# ML estimates for known or invented materials (not first-principles results)

Calculations on a missing Sn atom (VSn) in tetragonal Ag$_{2}$MgSnO$_{4}$ (I$\bar{4}$, no. 82) with ML-r2SCAN with HSE06 band edges (remark: further charges may be stable) yield a transition level above valence band (0/-1) of 1.1 eV.
Calculations on In on the S site (InS) in rhombohedral Na$_{4}$In$_{3}$AlS$_{8}$ (R$\bar{3}$m, no. 166) with ML-DD-RSH-CAM (remark: further charges may be stable) yield a transition level above valence band (0/-1) of 2.8 eV.